ML-r²SCAN+U gives the neutral O vacancy (VO) in Ca2TiIrO6 (calcium titanium iridium oxide) (space group P21/c, #14) (O-rich) an energy of formation of 3.88 eV.
ML-r²SCAN+rVV10 gives the neutral Na vacancy (VNa) in KNaCS3 (space group C2/c, #15) (Na-rich) an energy of formation of 3.51 eV.